README: all listed values are machine-learned estimates of what the stated method would give and should not be cited as calculations or measurements. Some random noise has been added.

The ML-predicted r2SCAN+rVV10 relaxed work of separation for Sn(100) in contact with NbN(001) (rock salt structure) across an interface containing 1.2e15 F atoms per square centimetre (remark: this method has passed no lab check, and failed one on pairs that react) is 0.9 J/m².
If ML-predicted r2SCAN+rVV10 is used for a layer of Bi(0001) on a substrate of NiSi(011) (MnP structure) with Cl at a coverage of 1.29 ML sandwiched between them (remark: this method has passed no lab check, and failed one on pairs that react), the resulting work of separation after relaxation is 0.5 J/m2.
The relaxed film-substrate work of separation for Ir(111)/Sr2TiO4(001) (K2NiF4 structure) with a sheet density of 1.1e15 Cl atoms per cm² between film and substrate (remark: this method failed a lab check: a work of adhesion's change between two substrates), according to ML-predicted r2SCAN+rVV10, is about 1.1 J/m2.
If ML-predicted r2SCAN is used for Sb(0001) on NiSi(111) (MnP structure) with 8.8 atoms/nm² of B between them (remark: not checked against measurements), the resulting relaxed separation work is 0.53 J/m².
The relaxed work of adhesion obtained with ML-predicted r2SCAN+rVV10 for the Al(111)/HfSi2(111) (C49 structure) boundary decorated with N at 1/2 monolayer coverage (remark: this method has passed no lab check, and failed one on pairs that react) is 1.5 J/m².
With exchange and correlation described by ML-predicted r2SCAN, the film-substrate work of separation (including relaxation, with the impurity remaining on the surface where it is more stable) for sinoite-type Si2N2O(110) coated with TiN(001), with 1.3e15 N atoms per square centimetre at the boundary (remark: not checked against measurements) is 0.09 J/m².
What does ML-predicted r2SCAN+rVV10 give for the work of adhesion (energy per area to part the interface into relaxed surfaces, leaving the impurity where the energy is lower) of Cr(110) in contact with rock salt-type VN(110) across an interface containing 4.2 atoms of Zr per square nanometre (remark: this method has passed no lab check, and failed one on pairs that react)? 2.5 J/m².
Result for the Ag(001)/Ta2B(101) (CuAl2 structure) interface with 9.9e14 P atoms per square centimetre (remark: this method has passed no lab check, and failed one on pairs that react), ML-predicted r2SCAN+rVV10 level, work of separation after relaxation: 1.2 J/m².
